Machine-learning estimates, not calculations

1. Dy(10-10) (P6<sub>3</sub>/mmc)/LaAlO<sub>3</sub>(01-12) (R-3c) junction: ML-predicted r2SCAN+rVV10 (remark: this method failed a lab check: work of separation) work of interfacial separation 2.3 J/m^2
2. Cu<sub>3</sub>Al(100) (Pmmn)/BaCl<sub>2</sub>(001) (Pnma) junction: ML-predicted r2SCAN+rVV10 (remark: this method failed a lab check: work of separation) work of interfacial separation 0.46 J/m^2
3. Ga(111) (Cmce)/NaO(10-10) (P-62m) junction: ML-predicted r2SCAN+rVV10 (remark: this method failed a lab check: work of separation) work of interfacial separation 1.25 J/m^2
4. AuSn(0001) (P6<sub>3</sub>/mmc)/BAs(111)A (F-43m) junction: ML-predicted r2SCAN+rVV10 (remark: this method failed a lab check: work of separation) work of interfacial separation 1.91 J/m^2